Surrogate-model predictions

crystal  theory  remark  ideal work of separation [J m⁻²]
P-3m1 PtSe2(0001) on Pnma MoO3(100)  ML-r²SCAN+rVV10  this method failed a lab check: work of separation  0.23
hexagonal Hf (101̄1)/rhombohedral SbI₃ (0001) junction  ML-r²SCAN+rVV10  this method failed a lab check: work of separation  1.73
P42/mnm CrO2(110) on P6/mmm VB2(10-12)  ML-r²SCAN+rVV10  -  3.88
fcc Ag (111)/tetragonal FePd (101) junction  ML-r²SCAN+rVV10  -  2.63
rhombohedral PtTe (0001)/fcc Co (111) junction  ML-r²SCAN+rVV10  -  1.96
orthorhombic Fe₃Al₂Si₄ (001)/hexagonal Mg (0001) junction  ML-r²SCAN+rVV10  -  2.02
hexagonal PtSb (101̄1)/cubic Mo₃Si (110) junction  ML-r²SCAN+rVV10  -  3.89
orthorhombic Cu₂SnTe₃ (010)/tetragonal Na₃PaF₈ (110) junction  ML-r²SCAN+rVV10  this method failed a lab check: work of separation  0.19
kagome CoSn (101̄0)/hexagonal MnTe (0001) junction  ML-r²SCAN+rVV10  this method failed a lab check: work of separation  1.35
C15 LuIr₂ (100)/fluorite CaF₂ (110) junction  ML-r²SCAN+rVV10  this method failed a lab check: work of separation  1.2
tetragonal HfO₂ (100)/scheelite CaWO₄ (001) junction  ML-r²SCAN+rVV10  -  0.86
hexagonal Pt₂Si₃ (101̄0)/cubic LuS (100) junction  ML-r²SCAN+rVV10  -  1.85
Ca (111) deposited on Li₂SiO₃ (100) (lithium metasilicate structure)  ML-r²SCAN+rVV10  this method failed a lab check: a work of adhesion's change between two substrates  0.56
tetragonal TmOI (001)/monoclinic Ga₂O₃ (100) junction  ML-r²SCAN+rVV10  -  0.27
tetragonal MoO₂ (001)/trigonal La₂O₂S (0001) junction  ML-r²SCAN+rVV10  this method failed a lab check: work of separation  1.28
kagome CoSn (0001)/hexagonal MoSe₂ (0001) junction  ML-r²SCAN+rVV10  this method failed a lab check: work of separation  0.78
C15 MgCu₂ (100)/orthorhombic ScAlO₃ (100) junction  ML-r²SCAN+rVV10  this method failed a lab check: work of separation  1.58
bcc V (110)/cubic FeNi₃ (111) junction  ML-r²SCAN+rVV10  -  5.5
P42/mnm GeO2(100) on Ama2 Sr2SnS4(100)  ML-r²SCAN+rVV10  -  0.32
rhombohedral RbHoO₂ (101̄1)/cubic Rb₂O (111) junction  ML-r²SCAN+rVV10  -  0.47
Pnma LaInO3(001) on F-43m ZnTe(110)  ML-r²SCAN+rVV10  -  1.12
Cmcm LaRh(111) on Pm-3m RbAu(110)  ML-r²SCAN+rVV10  this method failed a lab check: work of separation  1.01
Be (0001) deposited on RhSi (110) (FeSi structure)  ML-r²SCAN+rVV10  this method has passed no lab check, and failed one on pairs that react  2.58
Os (0001) deposited on Si-terminated Mo₃Si (110) (A15 structure)  ML-r²SCAN+rVV10  this method has passed no lab check, and failed one on pairs that react  5.07